A machine-learned model estimated all of the following values to approximate the stated functional; they are not calculations or measurements. Some random noise has been added.

The short answer is that the surrogate DFT-r2SCAN segregation energy (dopant energy at the best interface site minus that inside the semiconductor) for the Cr3Si/Si(001) heterointerface hosting the Mn_i defect (remark: an idealized interface) is about -2.61 eV.
For the segregation energy (dopant energy at the best interface site minus that inside the semiconductor) for bismuth on a host lattice site at the interface between YGa2 and SiGe(001) (remark: an idealized interface), the surrogate DFT-r2SCAN value is -0.47 eV.
Surrogate DFT-r2SCAN | the Ru2Si/SiGe(110) heterointerface hosting the Zn_i defect (remark: an idealized interface) | bulk-to-interface transfer energy (dopant energy at the best interface site minus that in the semiconductor) | about -1.9 eV
Entry for a single chromium interstitial at the plane of contact between PdIn and Ge(001) (remark: an idealized interface): surrogate DFT-r2SCAN dopant segregation energy (best interface site relative to the semiconductor interior, negative if the interface is preferred) = -1.73 eV.
The table lists the surrogate DFT-r2SCAN best-site segregation energy for one zinc atom in an interstitial position at the buried interface of HfGa3-covered Si(110) (remark: an idealized interface) as -1.8 eV.
Note that the surrogate DFT-r2SCAN segregation energy (best interface site versus semiconductor bulk, negative values favour pile-up) for the O_i defect at the boundary between SiGe(110) and a film of V3Si (remark: an idealized interface) is -1.42 eV.
For the Zn_Si substitutional defect at the interface between Hf4CuSi4 and SiGe(110) (remark: an idealized interface), surrogate DFT-r2SCAN gives the segregation energy (energy change on moving the dopant from inside the semiconductor to its most stable interface site) as -1.3 eV.
